Values estimated by a neural network for possibly hypothetical materials (not calculations).

compound & space group & system & functional & remark & result \\
\hline
Na3GeTe3 & P21/c & - & ML-HSE06 hybrid DFT & - & predicted band gap E$_g$ 2.06 eV \\
(111)-oriented Y$_{32}$PdAs$_7$P$_{24}$ surface & Cm, #8 & - & ML-r2SCAN+rVV10 & - & surface energy σ 1.24 J m⁻² \\
AlMgYGeO$_6$ & P2$_1$/c, #14 & - & ML-r2SCAN meta-GGA & - & hole effective mass m$_h$* 5.0 mₑ \\
Co(0001)/W$_2$C(101) interface & - & - & ML-r2SCAN+rVV10 & this method failed a lab check & W$_{sep}$ 4.16 J m⁻² \\
P63mc PbI2(0001) on P63/mmc WSe2(0001) & - & - & ML-r2SCAN+rVV10 & this method failed a lab check & W$_{sep}$ 0.21 J m⁻² \\
Mg$_{0.3125}$Zn$_{0.6875}$Se/Hg$_{0.25}$Cd$_{0.25}$Mg$_{0.5}$S$_{0.4375}$Se$_{0.5625}$ heterojunction, coherently strained to (001)-oriented InP & - & - & ML-HSE06+SOC & this method failed a lab check & E$_v$(Zn$_{0.6875}$Mg$_{0.3125}$Se) - E$_v$(Hg$_{0.25}$Cd$_{0.25}$Mg$_{0.5}$S$_{0.4375}$Se$_{0.5625}$) 0.22 eV \\
Rb$_2$HgO$_2$(001) [I4/mmm]/Sb$_2$AsS$_2$(20$\bar{1}$) [C2/m] & - & - & ML-r2SCAN+rVV10 with HSE06 band edges & - & E$_v$(Rb$_2$HgO$_2$) - E$_v$(Sb$_2$AsS$_2$) -0.63 eV \\
AlTaO$_x$ glass (Al:Ta = 66:34) & - & - & ML-r2SCAN with HSE06's shift & a learned potential made the glass; this method failed a lab check & predicted Tauc gap energy E$_T$ 4.97 eV \\
Co(0001)/1L-arsenene contact & - & - & ML-r2SCAN+rVV10 & - & work of separation without relaxation 1.54 J m⁻² \\
Ta6GeSb & Pm-3 & - & ML-r2SCAN meta-GGA & - & ΔH$_f$ -0.15 eV/atom \\
(10$\bar{1}$0)-oriented Zn$_2$Li$_3$Te$_4$ surface & P6$_3$/mmc, #194 & - & ML-r2SCAN meta-GGA & - & surface energy σ 0.24 J m⁻² \\
NbNa$_3$F$_7$ & Cm, #8 & W substituting for Nb & ML-HSE06 hybrid DFT & further charges may be stable & (-/0) level relative to the valence band maximum 2.96 eV \\
MnP & Pnma & - & ML-r2SCAN meta-GGA & - & plasma energy 2.20 eV \\
a-Al$_2$O$_3$/GaMn interface & - & - & ML-r2SCAN meta-GGA & a learned potential made the glass; this method failed a lab check & metal gate effective work function 4.11 eV \\
AlGaSb$_2$ & P$\bar{4}$m2, #115 & Ca substituting for Ga, growth conditions giving the lowest defect formation energy & ML-r2SCAN+rVV10 with HSE06 band edges & further charges may be stable & defect formation energy at mid-gap 1.82 eV \\
Rh$_3$Zr$_2$Al$_2$ & R$\bar{3}$m, #166 & - & ML-r2SCAN meta-GGA & - & shear elastic modulus 63 GPa \\